Machine-learning estimates, not calculations

ML-r²SCAN+rVV10 predicts that MoN(101̄0) (P6₃mc) on an AgIn₅Se₈(001) (P4̄2m) substrate (remark: this method failed a lab check: work of separation) has an ideal work of separation (W_sep) of 0.79 J m⁻².